Surrogate-model predictions

tetragonal TiAl (101) on a bcc Cs (110) substrate / estimated r2SCAN+rVV10 / W_sep 0.7 J m-2
Fm-3m DyH2(111) on R-3c AlF3(0001) / estimated r2SCAN+rVV10 (remark: this method failed a lab check: work of separation) / W_sep 1.1 J m-2
fergusonite GdNbO4 (010) on a trigonal Ge2Sb2Te5 (0001) substrate / estimated r2SCAN+rVV10 / W_sep 0.3 J m-2
Pnma LaGaO3(100) on R-3 MgTiO3(01-12) / estimated r2SCAN+rVV10 / W_sep 1.2 J m-2